These calculated values have been blurred a little, so none is exact.

Checked the approximate HSE06+SOC conduction band offset ΔE_c (positive if lower in the first layer) for the InGaP (31.25% In)/InGaAs (6.25% In) interface grown on GaAs(001) and got about -0.5 eV.
The approximate HSE06+SOC number for the conduction band offset ΔE_c (positive if lower in the first layer) of the GaAsP (6.25% P)/AlGaAs (43.75% Al) interface grown on GaAs(001) is about 0.2 eV.
The approximate HSE06+SOC data give the conduction band offset ΔE_c (positive if lower in the first layer) for the GaAsP (56.25% P)/In0.5625Al0.4375As0.1875P0.8125 interface grown on GaAs(001) as 0.27 eV.
The approximate HSE06+SOC data give the conduction band offset ΔE_c (positive if lower in the first layer) for the InAsP (62.5% P)/InAlAs (87.5% In) interface grown on GaSb(110) as about 0.2 eV.
If you need the conduction band offset ΔE_c (positive if lower in the first layer) for the InP/AlAsSb (56.25% Sb) interface grown on InP(001), approximate HSE06+SOC gives about 0.7 eV.
Checked the approximate HSE06+SOC conduction band offset ΔE_c (positive if lower in the first layer) for the In0.0625Ga0.9375As0.4375Sb0.5625/In0.8125Ga0.1875As0.3125Sb0.6875 interface grown on GaSb(001) (remark: a layer has next to no gap) and got about -0.2 eV.
Based on approximate HSE06+SOC, the conduction band offset ΔE_c (positive if lower in the first layer) for the Ge/Si0.21875Ge0.6875Sn0.09375 interface grown on Ge(001) is estimated at 0.18 eV.
The approximate dielectric-dependent hybrid+SOC conduction band offset ΔE_c (positive if lower in the first layer) for the SrHfO3/Ba0.5Pb0.5SnO3 interface grown on Ba0.5Pb0.5SnO3(001) (remark: this method failed a lab check: barrier for electrons) is about -3.21 eV.
